Machine-learning estimates, not calculations

## Au(111) [Fm$\bar{3}$m] grown on ZnCl$_2$(110) [Pna2$_1$]
surrogate r2SCAN+rVV10 results
remark: this method failed a lab check: work of separation
separation work: 0.49 J/m2

## Os(0001)–TiO$_2$(110) (brookite structure) interface
surrogate r2SCAN+rVV10 results
remark: this method failed a lab check: a work of adhesion's change between two substrates
ideal work of separation (W$_{sep}$): 1.31 J/m2

## BaH$_2$(001) [Pnma] grown on SrY$_2$O$_4$(100) [Pnma]
surrogate r2SCAN+rVV10 results
separation work: 0.81 J/m2

## Ir$_3$Si(101) [I4/mcm] grown on HfW$_2$(111) [Fd$\bar{3}$m]
surrogate r2SCAN+rVV10 results
separation work: 6.59 J/m2

## P21/m TaS3(10-2) on P-3m1 Sc2C(0001)
surrogate r2SCAN+rVV10 results
separation work: 3.06 J/m2

## Cu(110) [Fm$\bar{3}$m] grown on NiAl(110) [Pm$\bar{3}$m]
surrogate r2SCAN+rVV10 results
separation work: 3.12 J/m2

## Fm-3m NbN(100) on Pm-3m YAg(100)
surrogate r2SCAN+rVV10 results
separation work: 2.87 J/m2

## Fe$_3$Si(111) [Fm$\bar{3}$m] grown on Bi(0001) [R$\bar{3}$m]
surrogate r2SCAN+rVV10 results
separation work: 1.52 J/m2

## Nb$_{21}$S$_8$(110) [I4/m] grown on Hf$_3$AlN(001) [Cmcm]
surrogate r2SCAN+rVV10 results
separation work: 4.39 J/m2

## Na(100) [Im$\bar{3}$m] grown on AlSb(100) [F$\bar{4}$3m]
surrogate r2SCAN+rVV10 results
remark: this method failed a lab check: work of separation
separation work: 1.16 J/m2

## Ta$_2$Si(101) [I4/mcm] grown on CdS(11$\bar{2}$0) [P6$_3$mc]
surrogate r2SCAN+rVV10 results
remark: this method failed a lab check: work of separation
separation work: 1.94 J/m2

## Ag$_2$O(110) [Pn$\bar{3}$m] grown on FeBO$_3$(10$\bar{1}$1) [R$\bar{3}$c]
surrogate r2SCAN+rVV10 results
separation work: 1.3 J/m2

## PdHg(101) [P4/mmm] grown on MoB(001) [I4$_1$/amd]
surrogate r2SCAN+rVV10 results
separation work: 2.6 J/m2

## MgS(100) [Fm$\bar{3}$m] grown on GeF$_2$(100) [P2$_1$2$_1$2$_1$]
surrogate r2SCAN+rVV10 results
separation work: 0.46 J/m2

## Bi(0001)–SrMoO$_4$(001) (scheelite type) interface
surrogate r2SCAN+rVV10 results
remark: this method failed a lab check: a work of adhesion's change between two substrates
ideal work of separation (W$_{sep}$): 0.28 J/m2

## CuSe$_2$(001) [Pnnm] grown on Dy$_2$O$_2$Te(101) [I4/mmm]
surrogate r2SCAN+rVV10 results
remark: this method failed a lab check: work of separation
separation work: 0.73 J/m2